HfCuSn (P63mc) by ML-r2SCAN (remark: without LO-TO splitting) => highest zone-center phonon frequency 208 cm-1
junction between SrHf0.75Ti0.25O3 and Ba0.5Sr0.5Zr0.75Sn0.25O3, (001) orientation, at the in-plane lattice constant of SrZr0.5Hf0.5O3 by an ML model of a dielectric-dependent hybrid+SOC (remark: this method failed a lab check) => hole barrier from the first layer into the second 0.3 eV
C16H17NO6 (P-1), neutral H vacancy (V_H), H-rich by ML-r2SCAN => formation energy 1.9 eV
Cs3V3N8 (P-3m1) by ML-r²SCAN+U => hole mass 1.8 m_e